formula; symmetry; case; functional; remark; result
cubic K2BiNpO6; Fm-3m, cubic; -; ML-DFT-r2SCAN; -; valence-band hole effective mass 1.35 m₀
tetragonal TaCuO4; I41md, tetragonal; (100) face, from the bulk band edges; ML-DFT-HSE06; -; ionization potential (IP) 8.13 eV
monoclinic K3NaTl2I6; C2/m, monoclinic; -; ML-r2SCAN+rVV10; -; estimated band gap 3.62 eV
tetragonal Ba3Sc2O6; I4/mmm, tetragonal; -; ML-DFT-r2SCAN; -; ion-clamped dielectric constant (r²SCAN) 4.09
YIrPtGe2; P4/nmm; -; ML-DFT-r2SCAN; -; room-temperature resistivity 32.2 μΩ cm
monoclinic Al3SbSe6; P21/m, monoclinic; -; ML-r2SCAN+rVV10; -; CBM effective mass 0.70 m₀
Sc6Ir5Al; Immm; -; ML-DFT-HSE06; -; estimated band gap 0.00 eV
C6H4S2N2; P-1; -; ML-r2SCAN+rVV10; -; valence-band hole effective mass 3.7 m₀
monoclinic SiSeS; C2/m, monoclinic; B-for-Si substitution (BSi); ML-r2SCAN+rVV10 with HSE06 band edges; further charges may be stable; (0/-) acceptor level above the valence band 1.12 eV
LiTmSeS; Pm; -; ML-DFT-r2SCAN; -; ion-clamped dielectric constant (r²SCAN) 5.42
amorphous Bi44Te40Nb16 oxide; -; -; ML-r2SCAN+rVV10; a learned potential made the glass; elastic modulus 46.7 GPa
monoclinic BiMoO4F; P21/c, monoclinic; Bi vacancy (VBi), at the allowed chemical potentials that minimize its formation energy; ML-r2SCAN with HSE06 band edges; further charges may be stable; E_form (EF at midgap) 2.87 eV
CoIr3; C2/m; -; ML-DFT-r2SCAN; -; G-modulus 189 GPa
rhombohedral Cd2Hf7O16; R-3, rhombohedral; -; ML-DFT-HSE06; -; low-frequency dielectric constant 20.0
BaTiO3(010) (Amm2)/AlN(10-10) (P63mc) interface; -; -; ML-r2SCAN+rVV10; this method failed a lab check; interface separation energy 1.77 J m-2
rhombohedral Sr2Y2O5; R-3m, rhombohedral; (0001) face; ML-r2SCAN+rVV10; -; ionization potential (IP) 6.23 eV
TaIr deposited on InAlP2(001); -; -; ML-r2SCAN with HSE06 band edges; this method failed a lab check; Schottky barrier height for electrons 1.00 eV
Ti5Zn2CuO13; Pnn2; -; ML-r2SCAN+U; without LO-TO splitting; maximum zone-center phonon frequency (no LO-TO splitting) 791 cm⁻¹
melt-quenched amorphous TiSiON (33.9 at.% Ti, 3.8 at.% Si, 36.1 at.% O and 26.2 at.% N); -; -; ML-r2SCAN+rVV10; a learned potential made the glass; elastic modulus 157 GPa
Sc deposited on InGaAs2(110); -; -; ML-DFT-r2SCAN; -; areal energy density of the interface -3.19 J m-2
K2NaAgSe2; Ibam; -; ML-r2SCAN+rVV10; -; CBM effective mass 0.247 m₀
As2S3; P21/c; C on As's site; ML-r2SCAN+rVV10 with HSE06 band edges; further charges may be stable; (0/-) acceptor level above the valence band 1.04 eV
monoclinic NaB4C2N3; C2/c, monoclinic; neutral N vacancy (VN), nitrogen-rich environment; ML-DFT-r2SCAN; -; E_form 7.21 eV
amorphous Ho0.5Sr0.5O1.07N0.12 on GaN; -; -; ML-r2SCAN with hybrid band edges; "a learned potential made the glass; this method failed a lab check; 4f levels left out"; ΔEc (barrier for electrons) 1.07 eV
cubic Se2ZnGe; Fm-3m, cubic; (100) face; ML-DFT-r2SCAN; -; vacuum work function 4.60 eV
triclinic Pt3Cd2P; P-1, triclinic; -; ML-DFT-r2SCAN; -; estimated band gap 0.00 eV
melt-quenched amorphous SiLaON (22.1 at.% Si, 17.4 at.% La, 41.2 at.% O and 19.4 at.% N); -; -; an ML model of a learned potential; -; density ρ 4.62 g/cc
triclinic CaMnCu2Ni6O12; P-1, triclinic; (101) face, from the bulk band edges; ML-DFT-HSE06; -; ionization potential (IP) 5.49 eV
Ga0.625In0.375P/MgSe0.5625S0.4375 heterojunction, pseudomorphic on GaAs(001); -; -; ML-HSE06 + SOC; this method failed a lab check; barrier height for holes going from the first layer to the second layer 1.52 eV
cubic Co3Ir; Fm-3m, cubic; neutral Co vacancy (VCo), cobalt-rich environment; ML-DFT-r2SCAN; -; E_form 1.33 eV
a-SiO2/(Gd,Mg)Ox/a-HfO2 (Gd:Mg = 50:50 in the interlayer); -; -; ML-DFT-r2SCAN; "a learned potential made the glass; this method failed a lab check; the HfO2 is largely crystalline"; threshold voltage shift ΔVth -0.408 V
PbSn0.75Hf0.25O3/Ca0.5Sr0.5HfO3 heterojunction, pseudomorphic on KNbO3(001); -; -; an ML model of a dielectric-dependent hybrid + SOC; this method failed a lab check; barrier height for electrons going from the first layer to the second layer 2.30 eV